Estimates for ideal, clean interfaces

* Pm-3m NdZn(111)/I41/amd tin(101): ML-predicted r2SCAN+rVV10 work of interfacial separation 2.1 J m⁻²
* silicon carbide (10−10) (4H structure)/copper(001) interface: ML-predicted r2SCAN+rVV10 (remark: this method failed its lab check) work of separation (WoS) 2.93 J m⁻²